ML-HSE06 predicts that the Va_{Al} defect in orthorhombic CsCaAlF6 (No. 74) (remark: further charges may be stable) has a transition level above valence band (+1/0) of 1.57 eV.